Estimated by a model fitted to DFT

Task: estimate the surrogate r2SCAN+rVV10 result for KI(100) [Fm-3m] on top of CdS(110) [F-43m].
Answer: ideal work of separation 0.3 J/m²

Q: What does surrogate r2SCAN+rVV10 give for TaMoN(001) [P4/nmm] on top of Nb(110) [Im-3m]?
A: The ideal work of separation is 2.7 J/m².